Estimates, from a fitted model

Columns: ML-estimated highest phonon frequency [cm⁻¹]; ML-estimated melting point [kelvin]; ML-estimated atomic volume Ω [Å³]; ML-estimated heat conductivity [W/mK]; ML-estimated Debye temperature θ_D [K]
La2Ni0.95Na0.05MnPb0.1O6: 662 1875 11.76 2.7 402
Rb3NaSm3Cr5O17: 793 1577 13.19 1.9 431
Cu2AsKO5: 948 1241 13.55 2.4 349
Ba0.5Sr0.5O: 273 2293 19.02 2.5 341
Ag2Br6Cl2Rb2Ti: 308 600 30.7 0.27 132
BaNbSb2: 231 1585 29.4 3.9 193
ErISe: 201 1633 33.7 2.0 155
Bi2In4O9: 709 1613 13.84 2.9 345
PrFe3(BO3)4: 1298 1483 10.07 5.5 537
YKS2O8: 1211 1133 13.39 2.5 377
BiCsF6K2: 450 986 20.8 0.72 210
Cu2H6Au: 1967 546 8.68 6.4 275
YbFI: 280 1242 24.7 1.3 172
ZnGa4CoO8: 740 1919 10.49 5.0 538
CrAsSe4: 323 913 22.9 2.1 202
RbTiFeO4: 857 1450 16.40 2.6 343
Rh2Sb4Pb4S13: 348 961 23.2 0.74 202
Sm2ZrTi2Te2O15: 823 1831 12.97 2.5 456
GaAs0.32P0.68: 370 1534 21.0 26 404
HfO3: 985 1958 11.40 6.4 427
Sn2.97Cr0.03PO4F3: 1084 741 17.27 1.3 215
K2Cu(WO4)2: 981 1267 15.11 2.2 286
Sr15MgCdAu6O26: 619 1766 14.91 1.8 344
K0.6Na0.4Cl: 188 907 27.1 2.9 260